- hexagonal WB₂(0001)/monoclinic ZrO₂(111̄) stack: ML-r2SCAN+rVV10 shortest film–substrate distance 2.02 Å
- NiW₃Al₈ in P3m1, trigonal: ML-r²SCAN compressional wave velocity 6.35 km/s